According to an ML model of a dielectric-dependent hybrid+SOC, KxNa1−xTaO3 (x = 0.5)/KNbxSb1−xO3 (x = 0.75), strained to CaTiO3 (001) (remark: this method failed a lab check) has a conduction band offset of KNb0.75Sb0.25O3 with respect to K0.5Na0.5TaO3 of -0.7 eV.
According to ML-r2SCAN, a (210)-oriented surface of ordered In0.5Al0.5Br2 (space group Pnma) has an ionization potential (IP) of 6.8 eV.
At the ML-r²SCAN with HSE06 band edges level, a P atom occupying a Se lattice site (P_Se) in GeIrSe (space group P21) (under the most favorable growth conditions for the defect) (remark: further charges may be stable) shows a defect formation energy at mid-gap of 0.7 eV.
According to ML-r2SCAN, amorphous 42.4SiO2-42.4ZrO2-8.7Al2O3-6.5HfO2 (mol%) (remark: a learned potential made the glass) has a static k value of 11.
At the ML-HSEsol level, ordered Li0.2Na0.8I0.6Br0.4 (space group C2221) shows a static relative permittivity of 7.
According to ML-HSE06, a (331)-oriented surface of magnesium sulfide (space group Fm-3m) (from the bulk band edges) has an ionization potential (IP) of 6.1 eV.
At the ML-r²SCAN+rVV10 level, KBa2GaTe4 (space group Pnma) shows a shear modulus of 11 GPa.
At the ML-r2SCAN level, the (212) surface of Ti4MnIr5 (space group P4/mmm) shows a surface energy γ of 2.3 J/m2.
According to ML-r²SCANh, NaZn2SbSe4 (space group I-4) has a static relative permittivity of 14.
At the ML-PBEsol level, La5Si6 (space group Cmmm) shows a bulk modulus K of 78 GPa.
At the ML-r2SCAN level, PbTa in contact with a-HfSiO4 (remark: a learned potential made the glass) shows an unrelaxed interfacial separation energy per unit area of 0.2 J/m2.
According to ML-HSE06, ytterbium arsenate (space group P2/c) has an ε∞ of 3.8.
According to ML-r2SCAN, BaBr2·2H2O (space group P21/c) (remark: without LO-TO splitting) has a top zone-centre optical mode of 3747 cm-1.
According to ML-HSE06+SOC, AlAs1−xSbx (x = 0.125)/GaAs1−xSbx (x = 0.125), strained to AlP (001) (remark: this method failed a lab check) has a conduction band offset of GaAs0.875Sb0.125 with respect to AlAs0.875Sb0.125 of 0.4 eV.
At the ML-r2SCAN level, Mn in contact with a-ZrO2 (remark: a learned potential made the glass; this method failed a lab check) shows a WF_eff of 4.2 eV.
At the ML-r²SCAN+rVV10 with HSE06 band edges level, the hexagonal CdS(11-20)/CsCl(110) heterojunction shows a valence band offset of CdS with respect to CsCl of 1.5 eV.
According to ML-PBEsol+SOC, Bi7Sb (space group Fm-3m) has a ρ(300 K) of 42 μΩ·cm.
According to ML-r2SCAN, a neutral Au vacancy in AuS2 (space group Pa-3) (Au-rich) has a defect formation enthalpy ΔHf of 0.5 eV.
At the ML-r2SCAN level, a (010)-oriented surface of BaAu2O4 (space group Cmmm) shows a surface energy γ of 0.7 J/m2.
According to ML-r²SCAN+rVV10 with HSE06 band edges, Ti3InN(111) on BaCu2S2(100) (remark: this method failed a lab check) has a Schottky barrier height for electrons of 1.0 eV.
At the ML-r²SCAN, quasi-harmonic to first order level, Pd3Ag (space group Fm-3m) shows an average linear CTE at 300 K (r2SCAN) of 14 ppm/°C.
According to ML-r²SCAN+rVV10 with HSE06 band edges, the Zn2SiO4(11-20)/DyCl3(001) heterojunction (remark: 4f levels left out) has a valence band offset of Zn2SiO4 with respect to DyCl3 of -0.6 eV.
According to ML-r²SCAN with HSE06 band edges, a native La interstitial (La_i) in LiBaLaMoO6 (space group R3) (under the most favorable growth conditions for the defect) (remark: further charges may be stable) has a defect formation energy at mid-gap of 1.4 eV.
At the ML-r²SCAN+rVV10 with HSE06 band edges level, TiSe2(0001) on SrF2(111), coincidence cell 2 (remark: this method failed a lab check) shows a Schottky barrier height for electrons of 5.1 eV.